Surrogate-model predictions

formula, theory, remark, work of separation [J/m²]
orthorhombic Au2O3(110) on cubic ZnS(110), ML-r2SCAN+rVV10, -, 1.8
trigonal Ti2O(10-10) on hexagonal ZnS(0001)A [4H polytype], ML-r2SCAN+rVV10, this method failed a lab check: work of separation, 2.69
I4/mmm NbPd3(001) on Pm-3m LaPb3(100), ML-r2SCAN+rVV10, -, 2.46
P63/mmc Ti2InN(0001) on P63/mmc MoTe2(0001), ML-r2SCAN+rVV10, this method failed a lab check: work of separation, 1.94